formula & symmetry & theory & result \\
\hline
Na3VC3 & No. 14 & ML-HSE06 & estimated direct gap Eg^dir 1.5 eV \\
BaCo2(SbO4)2 & No. 148 & ML-r2SCAN+U and HSE06 & position of the strongest infrared absorption band 577 cm-1 \\
Y5Sc2As2 & No. 64 & ML-r2SCAN+rVV10 & crystal density 4.9 g/cm^3 \\
Cc BiScO3(010) on F-43m ZrCoBi(110) & - & ML-r2SCAN+rVV10 & dipole-induced potential shift at the interface 0.3 eV \\
NiHfIr2 & No. 123 & ML-r2SCAN & ε′(633 nm) 6 \\
CsK3Sr2Cd2F12 & R-3 & ML-r2SCAN+SOC & magnitude of the valence-band spin splitting 0.0 meV \\
C6H12CoN8O8 & No. 2 & ML-r2SCAN+rVV10 & ΔE to next CB (same spin) 0.2 eV \\
BaZnO2 (barium zinc oxide) & No. 62 & ML-r2SCAN & ω_max 620 cm-1 \\